* tetragonal calcium titanium oxide (Ca2TiO4) (I4/mmm): ML-r²SCAN (remark: without LO-TO splitting) highest zone-center phonon 666 cm⁻¹
* C14H12N2O5 (Cm): ML-r²SCAN (remark: without LO-TO splitting) highest zone-center phonon 3265 cm⁻¹
* monoclinic NaAgSiF6 (C2/m): ML-r²SCAN (remark: without LO-TO splitting) highest zone-center phonon 744 cm⁻¹
* Ba3NdSe2O9 (P63/m): ML-r²SCAN (remark: without LO-TO splitting) highest zone-center phonon 780 cm⁻¹
* orthorhombic strontium magnesium copper oxide (Sr7MgCu16O24) (Pmmm): ML-r²SCAN+U (remark: without LO-TO splitting) highest zone-center phonon 659 cm⁻¹
* orthorhombic TaNb3Ni2Te8Se4 (Pmm2): ML-r²SCAN+rVV10 (remark: without LO-TO splitting) highest zone-center phonon 293 cm⁻¹
* orthorhombic Mg2Zn2N2IBr (Pbca): ML-r²SCAN+rVV10 (remark: without LO-TO splitting) highest zone-center phonon 726 cm⁻¹
* LiSrScZr2O7 (P21/m): ML-r²SCAN (remark: without LO-TO splitting) highest zone-center phonon 769 cm⁻¹
* orthorhombic gadolinium gallium oxide (Gd3GaO6) (Cmc21): ML-r²SCAN (remark: without LO-TO splitting) highest zone-center phonon 655 cm⁻¹
* monoclinic YSbO4 (C2/c): ML-r²SCAN (remark: without LO-TO splitting) highest zone-center phonon 741 cm⁻¹
* triclinic SrCa2ScTaSeO9 (P1): ML-r²SCAN (remark: without LO-TO splitting) highest zone-center phonon 819 cm⁻¹
* triclinic zinc gold oxide (ZnAuO2) (P-1): ML-HSEsol (remark: without LO-TO splitting) highest zone-center phonon 688 cm⁻¹
* monoclinic yttrium protactinium rhenium oxide (Y2Pa6Re2O25) (P21): ML-r²SCAN (remark: without LO-TO splitting) highest zone-center phonon 873 cm⁻¹
* orthorhombic lithium yttrium indium nitride (Li9YIn3N7) (Ibca): ML-r²SCAN (remark: without LO-TO splitting) highest zone-center phonon 672 cm⁻¹
* CaZrPb2SeSO3 (P21/c): ML-HSEsol (remark: without LO-TO splitting) highest zone-center phonon 647 cm⁻¹
* tetragonal HfHO (P-4m2): ML-r²SCAN+U (remark: without LO-TO splitting) highest zone-center phonon 1349 cm⁻¹
* triclinic PdP3O9 (P-1): ML-r²SCAN (remark: without LO-TO splitting) highest zone-center phonon 1279 cm⁻¹
* CsK2AgS2 (P-1): ML-r²SCAN (remark: without LO-TO splitting) highest zone-center phonon 290 cm⁻¹
* monoclinic thallium mercury bromide (TlHg5Br11) (C2/m): ML-r²SCAN+rVV10 (remark: without LO-TO splitting) highest zone-center phonon 235 cm⁻¹
* monoclinic SnSbSe (C2/m): ML-r²SCAN+rVV10 (remark: without LO-TO splitting) highest zone-center phonon 204 cm⁻¹
* zircon-type HoAsO4: ML-HSE (remark: without LO-TO splitting) highest zone-center phonon 915 cm⁻¹
* tetragonal Zr2Ag intermetallic (I4/mmm): ML-r²SCAN (remark: without LO-TO splitting) highest zone-center phonon 202 cm⁻¹
* triclinic nickel tantalum vanadium oxide (NiTaVO6) (P-1): ML-r²SCAN (remark: without LO-TO splitting) highest zone-center phonon 888 cm⁻¹
* Mg3PbSe2O2 (Pccn): ML-r²SCAN+rVV10 (remark: without LO-TO splitting) highest zone-center phonon 609 cm⁻¹